These calculated values have been blurred a little, so none is exact

We ran approximate HSE06 on the Ta–Sr complex (Ta_Hf–Sr_Hf) in polar orthorhombic HfO2 (Pca21) (remark: some electrons of Sr_Hf–Ta_Hf(-4) may be the host's own) and found that its (4-/2-) transition level above the valence band is 5.57 eV.